Estimated by a model fitted to DFT

We ran ML-predicted HSE06 on Ca on Zr's site next to interstitial Cl in monoclinic ZrO2 (P21/c) (remark: shallow levels aren't counted) and found that its transition level above valence band (-1/-2) is 2.84 eV.
We ran ML-HSE06 on Zn replacing a Zr atom beside Ba substituting for Hf in Hf0.5Zr0.5O2 in hafnia's polar orthorhombic form, with Hf and Zr in alternate (001) planes (remark: shallow levels aren't counted) and found that its transition level for +1/0 relative to the VBM is 0.7 eV.
When Ag at a Si site paired with a Sn_Si substitution in diamond cubic Si is calculated with estimated HSE06 (remark: shallow levels aren't counted), the transition level above valence band (+1/0) is 0.2 eV.
When one Si atom in place of a host Al atom adjacent to the Zn_Al substitutional defect in 2H-AlN is calculated with ML-estimated HSE06 (remark: shallow levels aren't counted), the ε(+1/0) referenced to the valence band edge is 0.41 eV.
We ran estimated HSE06 on Cl on Si's site next to interstitial Na in 3C-SiC (F-43m) (remark: shallow levels aren't counted) and found that its +2/+1 thermodynamic level (from VBM) is 1.39 eV.
We ran ML-estimated HSE06 on B on Ge's site next to interstitial Na in tetragonal GeO2 (remark: shallow levels aren't counted) and found that its ε(+1/0) above the valence band maximum is 0.3 eV.
We ran ML-estimated HSE06 on a nearest-neighbor pair of selenium substituting for oxygen and carbon substituting for hafnium in hafnon, HfSiO4 (remark: shallow levels aren't counted) and found that its -4/-5 charge-state transition energy above the VBM is 7.1 eV.
When Ag on B's site next to Be on B's site in cubic BN is calculated with ML-predicted HSE06 (remark: shallow levels aren't counted), the ε(0/-1) referenced to the valence band edge is 1.09 eV.
When Sb substituting for Y in the first coordination shell of one I atom in place of a host O atom in C-type Y2O3 is calculated with ML-predicted HSE06 (remark: shallow levels aren't counted), the ε(+5/+3) − E_V is 0.02 eV.
When Na in place of one La atom beside Cl on the O site in hexagonal La2O3 is calculated with estimated HSE06 (remark: shallow levels aren't counted), the (+3/+1) level measured from the valence band maximum is 0.66 eV.
When a nearest-neighbor pair of Zr at a Hf site and Te substituting for O in monoclinic HfO2 (P21/c) is calculated with ML-HSE06 (remark: shallow levels aren't counted), the position of the +4/+2 level above the VBM is 1.31 eV.
When the 1NN complex of one F atom in place of a host Se atom with the Fe interstitial in bulk 2H-WSe2 is calculated with estimated HSE06 (remark: shallow levels aren't counted), the energy of the 0/-1 transition above the valence band top is 1.34 eV.
We ran ML-predicted HSE06 on the N_S-Sr_W complex in bulk 2H-WS2 (remark: shallow levels aren't counted) and found that its -2/-3 thermodynamic level (from VBM) is 1.44 eV.
We ran estimated HSE06 on the Fe interstitial adjacent to a single Zn atom replacing In in c-In2O3 (remark: shallow levels aren't counted) and found that its E(+3/+2) − E_VBM is 0.16 eV.
We ran estimated HSE06 on one Sc atom in place of a host Mg atom and substitutional C on the Mg site on neighbouring sites in MgO (Fm-3m) (remark: shallow levels aren't counted) and found that its +3/+1 thermodynamic level (from VBM) is 3.79 eV.
We ran ML-estimated HSE06 on a nearest-neighbor pair of a Cr_i interstitial and a zirconium atom occupying a gallium site in wurtzite GaN (P63mc) (remark: shallow levels aren't counted) and found that its position of the +3/+2 level above the VBM is 1.1 eV.